# Estimates from a network trained on simulations for possibly hypothetical materials

We ran ML-r²SCAN on the a-SiO2/a-HfO2 heterostructure with a ternary oxide interlayer of 50 cation% Gd and 50 cation% Y (remark: a learned potential made the glass; this method failed a lab check; the HfO2 is largely crystalline) and found that its ΔVt is -0.425 V.
When I4/mmm Pt2Si(112) on Pm-3m BaSnO3(110), fit 2 is calculated with ML-r²SCAN+rVV10 with HSE06 band edges (remark: this method failed a lab check), the electron barrier height is -0.23 eV.
We ran ML-r²SCAN+rVV10 on the SnBrCl (121) surface (space group Pnma, no. 62) (from the bulk band edges) and found that its ionisation energy is 6.62 eV.
When Mg3Zr2 (space group P3, no. 143) is calculated with ML-r²SCAN, the plasma frequency is 2.33 eV.
We ran ML-r²SCAN+D3 on amorphous Ge20Al11S69 (remark: a learned potential made the glass) and found that its formation energy is -0.42 eV atom⁻¹.
We ran ML-r²SCAN on LaSi3 (space group R-3m) and found that its bulk modulus is 79 GPa.
When amorphous 67.6B2O3-17.6Al2O3-14.8BaO (mol%) is calculated with ML-r²SCAN with HSE06's shift (remark: a learned potential made the glass; this method failed a lab check), the estimated Tauc gap energy ET is 7.14 eV.
When amorphous Si9B33N17H41 (mass density 2.230 g cm⁻³) is calculated with ML-r²SCAN+rVV10 (remark: a learned potential made the glass), the formation energy is -0.20 eV atom⁻¹.